Machine-learning estimates, not calculations

We ran ML-predicted r2SCAN+rVV10 on orthorhombic FeAl3Si2(001) grown on tetragonal ZnGa2Te4(100) (remark: this method failed a lab check: work of separation) and found that its separation work is 1.2 J m⁻².
We ran ML-predicted r2SCAN+rVV10 on tetragonal ZrO2(100) grown on orthorhombic BaI2(100) and found that its separation work is 0.42 J m⁻².
When rhombohedral CaCO3(21-34) grown on tetragonal Cu2ZnGeS4(110) is calculated with ML-predicted r2SCAN+rVV10, the separation work is 0.66 J m⁻².
We ran ML-predicted r2SCAN+rVV10 on monoclinic TiO(201) grown on cubic ScSb(100) and found that its separation work is 1.78 J m⁻².
We ran ML-predicted r2SCAN+rVV10 on Fd-3m LaRh2(110) on Pnma LaGaO3(001) (remark: this method failed a lab check: work of separation) and found that its separation work is 1.79 J m⁻².
When hexagonal Mg(10-10) grown on SiC(100) (F-43m) is calculated with ML-predicted r2SCAN+rVV10 (remark: this method failed a lab check: work of separation), the separation work is 3.37 J m⁻².
When fcc Pd(110) grown on hexagonal CdS(11-20) is calculated with ML-predicted r2SCAN+rVV10 (remark: this method failed a lab check: work of separation), the separation work is 1.96 J m⁻².
When body-centered tetragonal In(110) grown on cubic Ge(110) is calculated with ML-predicted r2SCAN+rVV10 (remark: this method failed a lab check: work of separation), the separation work is 1.58 J m⁻².
When hexagonal Co(10-10) grown on monoclinic Ta6S(001) is calculated with ML-predicted r2SCAN+rVV10, the separation work is 4.45 J m⁻².
When rock-salt TbAs(100) grown on rhombohedral AlF3(10-14) is calculated with ML-predicted r2SCAN+rVV10 (remark: this method failed a lab check: work of separation), the separation work is 0.78 J m⁻².
When Fm-3m Al(111) on P42/mnm GeO2(110) is calculated with ML-predicted r2SCAN+rVV10 (remark: this method failed a lab check: work of separation), the separation work is 1.29 J m⁻².
We ran ML-predicted r2SCAN+rVV10 on fcc Pd(111) grown on orthorhombic PtSi(101) and found that its separation work is 3.58 J m⁻².
We ran ML-predicted r2SCAN+rVV10 on cubic V3Sb(111) grown on fcc Cu(111) and found that its separation work is 3.24 J m⁻².
We ran ML-predicted r2SCAN+rVV10 on cubic LaH2(111) grown on hexagonal Ho(0001) and found that its separation work is 1.78 J m⁻².
When tetragonal YPO4(110) grown on orthorhombic Mg2SiO4(100) is calculated with ML-predicted r2SCAN+rVV10, the separation work is 0.88 J m⁻².
We ran ML-predicted r2SCAN+rVV10 on Immm RbO(013) on F-43m InAs(110) and found that its separation work is 0.4 J m⁻².
When antiperovskite Ti3AlN(100) grown on rhombohedral RbLuSe2(0001) is calculated with ML-predicted r2SCAN+rVV10 (remark: this method failed a lab check: work of separation), the separation work is 0.29 J m⁻².
When Ni(001) in contact with B-ended ZrB2(0001) is calculated with ML-predicted r2SCAN+rVV10 (remark: this method has passed no lab check, and failed one on pairs that react), the ideal work of separation (W_sep) is 5.54 J m⁻².
We ran ML-predicted r2SCAN+rVV10 on rhombohedral Ba2NF(0001) grown on tetragonal TlInSe2(100) and found that its separation work is 0.52 J m⁻².
When δ-NbN(100) grown on hexagonal AlB2(10-12) is calculated with ML-predicted r2SCAN+rVV10, the separation work is 2.95 J m⁻².
When Zr(0001) on YTaO4(010) (M′-fergusonite structure) is calculated with ML-predicted r2SCAN+rVV10 (remark: this method failed a lab check: a work of adhesion's change between two substrates), the ideal work of separation (W_sep) is 1.7 J m⁻².
When cubic TiN(100) grown on hexagonal PtSb(10-11) is calculated with ML-predicted r2SCAN+rVV10, the separation work is 1.93 J m⁻².
When Tl(0001) on In2O3(01−12) (corundum structure) is calculated with ML-predicted r2SCAN+rVV10 (remark: this method failed a lab check: a work of adhesion's change between two substrates), the ideal work of separation (W_sep) is 0.92 J m⁻².
When Ca(111) in contact with WC-ended W2C(110) is calculated with ML-predicted r2SCAN+rVV10 (remark: this method has passed no lab check, and failed one on pairs that react), the ideal work of separation (W_sep) is 2.75 J m⁻².